ML estimates for real and hypothetical materials:

Calculations on FeSbO (#14) with ML-r2SCAN meta-GGA yield a bulk-to-shear modulus ratio of 2.29. Calculations on Zn16Co12RuPt3 (Pba2) with ML-r2SCAN meta-GGA yield a bulk-to-shear modulus ratio of 2.54. Calculations on Tb3Pd7P4 (C2/m) with ML-r2SCAN meta-GGA yield a bulk-to-shear modulus ratio of 2.51. With ML-r2SCAN meta-GGA, we obtain for Ti2Nb3C2 (P-3m1) a bulk-to-shear modulus ratio of 2.79. With ML-r2SCAN meta-GGA, we obtain for Ba5Rh2Ag (#140) a bulk-to-shear modulus ratio of 3.00. With ML-r²SCAN+U, we obtain for BaNiAl2O5 (P1) a bulk-to-shear modulus ratio of 2.01. With ML-r2SCAN meta-GGA, we obtain for Ca4La6Ti3CrS6N10 (#73) a bulk-to-shear modulus ratio of 1.85. Calculations on C7H8GeIN2O2 (#19) with ML-r²SCAN+rVV10 yield a bulk-to-shear modulus ratio of 2.08. With ML-r2SCAN meta-GGA, we obtain for HoZrCo4 (#216) a bulk-to-shear modulus ratio of 2.90. Calculations on La15Ni2As6Pt (Pbam) with ML-r²SCAN+rVV10 yield a bulk-to-shear modulus ratio of 2.10. With ML-r²SCAN+rVV10, we obtain for Mg4CaTe5 (#166) a bulk-to-shear modulus ratio of 1.63. Calculations on V4Rh3Pt (Pmma) with ML-r2SCAN meta-GGA yield a bulk-to-shear modulus ratio of 2.14. With ML-r2SCAN meta-GGA, we obtain for PtCuZn4 (C2/m) a bulk-to-shear modulus ratio of 3.62. With ML-r2SCAN meta-GGA, we obtain for Mg3YPtRuO9 (#14) a bulk-to-shear modulus ratio of 2.05. With ML-r2SCAN meta-GGA, we obtain for Y3Sc3CuIr5 (#71) a bulk-to-shear modulus ratio of 2.74. With ML-r2SCAN meta-GGA, we obtain for YRh2Ga2 (#127) a bulk-to-shear modulus ratio of 2.65.